Properties predicted by machine learning for possibly hypothetical materials (not calculations).

## RuOs3P8 (P2/m)
ML-r2SCAN results
distance to the next conduction band: 0.2 eV

## V4Si2SO17 (P-3m1)
ML-r2SCAN+rVV10 results
distance to the next conduction band: 0.0 eV